Estimated by a model fitted to DFT

At the ML-predicted HSE06 level, As interstitial, q = -1 in SiC (F-43m) (3C) shows a migration energy of 1.89 eV.